Surrogate-model predictions (not simulated directly).

Ba₄Ta₆O₁₉ (I23), Nb atom occupying a Ta lattice site (Nb_Ta) by ML-DD-RSH-CAM (remark: further charges may be stable) => (1+/0) thermodynamic transition level above the valence band edge 1.43 eV
Ba₂Ge (Pnma), Sn atom occupying a Ge lattice site (Sn_Ge) by ML-HSE06 (remark: further charges may be stable) => (1+/0) thermodynamic transition level above the valence band edge 0.05 eV
CdGeN2 (I-42d), interstitial H by ML-DD-RSH-CAM (remark: further charges may be stable) => (1+/0) thermodynamic transition level above the valence band edge 2.26 eV
SiS₂ (I4̄2d), Co atom occupying a Si lattice site (Co_Si) by ML-r2SCAN with HSE06 band edges (remark: further charges may be stable) => (1+/0) thermodynamic transition level above the valence band edge 0.58 eV
Ca₃Al₃NbGe₂O₁₄ (P321), La atom occupying a Ca lattice site (La_Ca) by ML-HSE06 (remark: further charges may be stable) => (1+/0) thermodynamic transition level above the valence band edge 4.47 eV
Sc₂SbS₇ (C2), vacant S site (Va_S) by ML-HSE06 (remark: further charges may be stable) => (1+/0) thermodynamic transition level above the valence band edge 0.41 eV
Ca₂YVO₆ (Cmc2₁), vacant Y site (Va_Y) by ML-HSE06 (remark: further charges may be stable) => (1+/0) thermodynamic transition level above the valence band edge 1.20 eV
Ca₄TiN₄ (P1̄), Eu atom occupying a Ca lattice site (Eu_Ca) by ML-r2SCAN with HSE06 band edges (remark: further charges may be stable) => (1+/0) thermodynamic transition level above the valence band edge 1.36 eV
La2WO6 (Pmn21), Er on La's site by ML-r2SCAN with HSE06 band edges (remark: further charges may be stable; 4f levels left out) => (1+/0) thermodynamic transition level above the valence band edge 0.95 eV
Cd₂SeS (P4̄m2), F atom occupying a S lattice site (F_S) by ML-HSE06 (remark: further charges may be stable) => (1+/0) thermodynamic transition level above the valence band edge 1.76 eV
Sr2ScRhO5 (Ima2), O vacancy by ML-DD-RSH-CAM (remark: further charges may be stable) => (1+/0) thermodynamic transition level above the valence band edge 2.07 eV
ZnTlGaO4 (R3m), Si on Ga's site by ML-HSE06 (remark: further charges may be stable) => (1+/0) thermodynamic transition level above the valence band edge 2.02 eV
ZnSnSbAs (Cc), O atom occupying an As lattice site (O_As) by ML-r2SCAN+rVV10 with HSE06 band edges (remark: further charges may be stable) => (1+/0) thermodynamic transition level above the valence band edge 0.16 eV
Cu₂BeGeSe₄ (I4̄2m), Ge-on-Be antisite (Ge_Be) by ML-HSE06 (remark: further charges may be stable) => (1+/0) thermodynamic transition level above the valence band edge 0.42 eV
Nb₂O₅ (C2/m), Cr atom occupying a Nb lattice site (Cr_Nb) by ML-HSE06 (remark: further charges may be stable) => (1+/0) thermodynamic transition level above the valence band edge 0.89 eV
Sc₄SeS₅ (C2/m), F atom occupying a Se lattice site (F_Se) by ML-DD-RSH-CAM (remark: further charges may be stable) => (1+/0) thermodynamic transition level above the valence band edge 1.22 eV
CsSbH₂Cl₈ (P1̄), W atom occupying a Sb lattice site (W_Sb) by ML-HSE06 (remark: further charges may be stable) => (1+/0) thermodynamic transition level above the valence band edge 1.58 eV
K₂LaSbTe₄ (P2/m), La-on-Te antisite (La_Te) by ML-r2SCAN with HSE06 band edges (remark: further charges may be stable) => (1+/0) thermodynamic transition level above the valence band edge 1.14 eV
TlPt₂Se₃ (P3̄m1), Co atom occupying a Se lattice site (Co_Se) by ML-DD-RSH-CAM (remark: further charges may be stable) => (1+/0) thermodynamic transition level above the valence band edge 0.06 eV
BaBeB4O8 (P21), interstitial Ba by ML-DD-RSH-CAM (remark: further charges may be stable) => (1+/0) thermodynamic transition level above the valence band edge 6.98 eV
LiSc9Se4S10 (C2/m), S vacancy by ML-DD-RSH-CAM (remark: further charges may be stable) => (1+/0) thermodynamic transition level above the valence band edge 2.09 eV
MgCd₃S₄ (I4̄2m), S-on-Cd antisite (S_Cd) by ML-r2SCAN+rVV10 with HSE06 band edges (remark: further charges may be stable) => (1+/0) thermodynamic transition level above the valence band edge 0.84 eV
ScGeNbO₆ (Pna2₁), vacant O site (Va_O) by ML-DD-RSH-CAM (remark: further charges may be stable) => (1+/0) thermodynamic transition level above the valence band edge 4.56 eV
ZnAlAsSe (R3m), Se-on-As antisite (Se_As) by ML-r2SCAN with HSE06 band edges (remark: further charges may be stable) => (1+/0) thermodynamic transition level above the valence band edge 2.44 eV